Neural-network predictions for known or invented materials (not calculations):

ML-DFT-r2SCAN run on orthorhombic AuPdZr₂ (space group Pmma, no. 51) finished: imaginary part of the interband dielectric function at 2 eV = 21
ML-DFT-r2SCAN run on orthorhombic Zn₅AuBa₆ (space group C222, no. 21) finished: imaginary part of the interband dielectric function at 2 eV = 10